Task: estimate the ML-r2SCAN+rVV10 result for α2-Ti3Al(10-10)/Mn5Si3-type Y5Si3(0001).
Answer: shortest distance across 2.57 Å

Task: estimate the ML-r2SCAN+rVV10 result for Ima2 Ba2In2O5(100) on I-42m Cu2CdSiTe4(001).
Answer: shortest distance across 1.84 Å

Q: What does ML-r2SCAN+rVV10 give for P4/mcc TaTe4(100) on P-3m1 ZrSe2(0001)?
A: The shortest distance across is 3.49 Å.

Q: What does ML-r2SCAN+rVV10 give for L12 ScRh3(111)/cubic KHgF3(110)?
A: The shortest distance across is 1.98 Å.

Task: estimate the ML-r2SCAN+rVV10 result for tetragonal SrNb4O6(001)/SiO2(110) [I-42d].
Answer: shortest distance across 1.83 Å

Task: estimate the ML-r2SCAN+rVV10 result for P42/nmc HfO2(001) on Pmc21 AlGaN2(010) [wurtzite (10-10)].
Answer: shortest distance across 1.88 Å

Q: What does ML-r2SCAN+rVV10 give for P21/c Bi2O3(11-1) on R-3m Ba3As2O8(01-12)?
A: The shortest distance across is 2.41 Å.

Task: estimate the ML-r2SCAN+rVV10 result for cubic RhSi(100)/orthorhombic SrCaSn(100), fit 3.
Answer: shortest distance across 2.69 Å

Q: What does ML-r2SCAN+rVV10 give for cubic YPt3(110)/cubic SrF2(111), fit 2?
A: The shortest distance across is 2.29 Å.

Q: What does ML-r2SCAN+rVV10 give for orthorhombic AlTaO4(010)/trigonal SnSe2(0001)?
A: The shortest distance across is 2.95 Å.

Task: estimate the ML-r2SCAN+rVV10 result for cubic ScAl3(100)/orthorhombic CaAg(010).
Answer: shortest distance across 2.82 Å

Task: estimate the ML-r2SCAN+rVV10 result for cubic CaSe(100)/tetragonal TiAl3(001).
Answer: shortest distance across 2.69 Å